ML-DFT-PBEsol gives Rh2NiMgN [P4/nmm, no. 129] a shear modulus of 81 GPa.

ML-DFT-r2SCAN gives Ga4W2C5 [R-3m, no. 166] a shear modulus of 128 GPa.

ML-DFT-r2SCAN predicts that Li4Co2O [P4/nmm] has a shear modulus of 38 GPa.

ML-DFT-r2SCAN gives Th2C [P4_2/mnm, no. 136] a shear modulus of 39 GPa.